a-Y$_{0.8}$Zr$_{0.2}$O$_{1.6}$ gate dielectric on AlGaAs$_{2}$; ML-r2SCAN with hybrid band edges (remark: a learned potential made the glass; this method failed a lab check); electron barrier 1.15 eV
TaTiZn$_{3}$Ni (space group P$\bar{6}$2m); ML-r2SCAN meta-GGA; shear modulus 72 GPa
C12H14O6 (space group P21/c), (110) surface, from the bulk band edges; ML-r2SCAN meta-GGA; ionization energy 5.90 eV
Tc (space group Im-3m), dilute Co solute; ML-r2SCAN meta-GGA; heat of solution from its element 0.24 eV
Fm-3m ScAs(100) on P4/mmm BaNb4O6(001); ML-r2SCAN+rVV10 (remark: this method failed a lab check); work of separation 1.31 J/m²
CaYBHfO$_{6}$ (space group P$\bar{1}$), (110) slab; ML-r2SCAN meta-GGA; surface energy 1.09 J/m2
LuZnAsO (space group C2); ML-HSE06 hybrid DFT; predicted band gap 1.71 eV
GeSiP (space group P3m1), As-on-P substitution (AsP), in the growth that favours it most; ML-r2SCAN with HSE06 band edges (remark: further charges may be stable); formation energy with Fermi level in mid gap -0.05 eV
Si$_{9}$Bi$_{2}$Sb$_{2}$As$_{6}$Se$_{15}$ (space group P2$_{1}$), native Se interstitial (Se$_{i}$); ML-HSE06 hybrid DFT (remark: further charges may be stable); transition level above valence band (+1/0) 0.45 eV
film of cubic ZrRu (110) on cubic BN (110); ML-r2SCAN+rVV10 with HSE06 band edges (remark: this method failed a lab check); electron barrier 3.01 eV
Mg$_{2}$Ti$_{3}$O$_{8}$ (space group P4$_{3}$32); ML-r2SCAN+U; bulk modulus 134 GPa
TcMoN$_{3}$ (space group P2$_{1}$/c); ML-DFT (PBEsol); formation energy -0.38 eV/atom
RbBrO$_{3}$ (space group R3m), (0001) slab; ML-r2SCAN meta-GGA; ionization energy 5.49 eV
interface of Ga$_{0.75}$In$_{0.25}$As with In$_{0.25}$Al$_{0.125}$Ga$_{0.625}$As, coherently strained to (001)-oriented In$_{0.75}$Al$_{0.25}$As; ML-HSE06 + SOC (remark: this method failed a lab check); electron barrier from the first layer into the second 0.16 eV
La2BiSbO4Se2 (space group P21/c); ML-HSE06 hybrid DFT; predicted band gap 2.08 eV
Hf$_{3}$WC$_{3}$Zn (space group P6$_{3}$mc); ML-r2SCAN meta-GGA; bulk modulus 204 GPa
Zn2Ge2AsP3 (space group C2), (20-1) surface, from the bulk band edges; ML-HSE06 hybrid DFT; ionization energy 5.28 eV
Co (0001) coating on RhSi (001) (FeSi type); ML-r2SCAN+rVV10 (remark: this method failed a lab check); work of separation 3.57 J/m²
Ho$_{2}$CuSi$_{4}$O$_{12}$ (space group P$\bar{1}$); ML-r2SCAN meta-GGA (remark: without LO-TO splitting); highest zone-center phonon frequency 1120 cm-1
SrRhCu2 (space group R-3m); ML-r2SCAN meta-GGA; shear modulus 30.2 GPa
BaMgPdAl (space group R3m); ML-DFT (PBEsol); phonon-limited resistivity at 300 K 29.2 μΩ cm
BCaO$_{x}$N$_{y}$ glass (B:Ca = 63:37, O:N = 36:64); ML-r2SCAN+rVV10 (remark: a learned potential made the glass); formation energy -1.83 eV/atom
Ni$_{3}$Sb/CdS (10$\bar{1}$0) interface; ML-r2SCAN with HSE06 band edges (remark: this method failed a lab check); electron barrier 0.32 eV
interface of AlP$_{0.25}$As$_{0.75}$ with Ge$_{0.375}$Si$_{0.625}$, coherently strained to (110)-oriented Ge; ML-HSE06 + SOC (remark: this method failed a lab check); hole barrier from the first layer into the second -0.86 eV